These calculated values have been blurred a little, so none is exact.

Approximate dielectric-dependent hybrid with spin–orbit coupling puts the valence band offset of LaYO₃ with respect to LaLuO₃ for a lanthanum yttrium oxide/lanthanum lutetium oxide heterostructure (substrate: LaLuO₃(001)) at about -0.26 eV.
The approximate dielectric-dependent hybrid with spin–orbit coupling data give the valence band offset of La₀.₅Bi₀.₅Al₀.₅Lu₀.₅O₃ with respect to KTa₀.₇₅Nb₀.₂₅O₃ for a La₀.₅Bi₀.₅Al₀.₅Lu₀.₅O₃/KTaₓNb₁₋ₓO₃ (x = 0.75) heterostructure (substrate: SrTiO₃(001)) as 1.32 eV.
Modelling β-Al1.5In0.5O3/β-AlIn0.25Ga0.75O3 on β-AlIn0.25Ga0.75O3(−201) (remark: this method failed a lab check: barrier for holes) with approximate dielectric-dependent hybrid with spin–orbit coupling, one finds that the valence band offset of β-Al₁.₅In₀.₅O₃ with respect to β-AlIn₀.₂₅Ga₀.₇₅O₃ is 0.2 eV.
In this work, the valence band offset of GaAs₀.₂₅P₀.₇₅ with respect to AlAs₀.₁₂₅P₀.₈₇₅ for a GaAs₁₋ₓPₓ (x = 0.75)/AlAs₁₋ₓPₓ (x = 0.875) heterostructure (substrate: AlAs₀.₀₆₂₅P₀.₉₃₇₅(001)) at the approximate HSE06 with spin–orbit coupling level is 0.75 eV.
Turning to a gallium arsenide/AlₓGa₁₋ₓAs (x = 0.1875) heterostructure (substrate: Al₀.₁₈₇₅Ga₀.₈₁₂₅As(110)), the approximate HSE06 with spin–orbit coupling valence band offset of GaAs with respect to Al₀.₁₈₇₅Ga₀.₈₁₂₅As amounts to about 0.1 eV.
System: a gallium antimonide/Al₀.₅Ga₀.₅As₀.₅Sb₀.₅ heterostructure (substrate: GaSb(110)); functional: approximate HSE06 with spin–orbit coupling; valence band offset of GaSb with respect to Al₀.₅Ga₀.₅As₀.₅Sb₀.₅: about 0.26 eV.
Method: approximate HSE06 with spin–orbit coupling; property: valence band offset of GaAs with respect to Si₀.₁₂₅Ge₀.₈₇₅; structure: a gallium arsenide/Si₁₋ₓGeₓ (x = 0.875) heterostructure (substrate: Ge(110)); value: -0.3 eV.
For In0.4375Ga0.5625As/In0.875Ga0.125P on InP(001), approximate HSE06 with spin–orbit coupling gives the valence band offset of In₀.₄₃₇₅Ga₀.₅₆₂₅As with respect to In₀.₈₇₅Ga₀.₁₂₅P as 0.55 eV.
For the valence band offset of InAs with respect to AlSb of an indium arsenide/aluminum antimonide heterostructure (substrate: AlSb(001)), approximate HSE06 with spin–orbit coupling yields 0.0 eV.
This section concerns Si0.09375Ge0.90625/Al0.25Ga0.75As on Al0.25Ga0.75As(110), whose valence band offset of Si₀.₀₉₃₇₅Ge₀.₉₀₆₂₅ with respect to Al₀.₂₅Ga₀.₇₅As in approximate HSE06 with spin–orbit coupling is 0.8 eV.
System: a GaAs₁₋ₓPₓ (x = 0.1875)/magnesium sulfide heterostructure (substrate: Ge(110)); functional: approximate HSE06 with spin–orbit coupling; valence band offset of GaAs₀.₈₁₂₅P₀.₁₈₇₅ with respect to MgS: 2.8 eV.
The entry for a sodium tantalate/potassium tantalate heterostructure (substrate: KTaO₃(001)) records the approximate dielectric-dependent hybrid with spin–orbit coupling valence band offset of NaTaO₃ with respect to KTaO₃ as about 0.0 eV.
For a Si₁₋ₓGeₓ (x = 0.59375)/Si₁₋ₓSnₓ (x = 0.09375) heterostructure (substrate: Si₀.₅Ge₀.₅(001)), approximate HSE06 with spin–orbit coupling gives the valence band offset of Si₀.₄₀₆₂₅Ge₀.₅₉₃₇₅ with respect to Si₀.₉₀₆₂₅Sn₀.₀₉₃₇₅ as 0.38 eV.
Result for Ge/Hg0.25Zn0.75S0.5Se0.5 on GaAs(110), approximate HSE06 with spin–orbit coupling level, valence band offset of Ge with respect to Hg₀.₂₅Zn₀.₇₅S₀.₅Se₀.₅: about 1.51 eV.
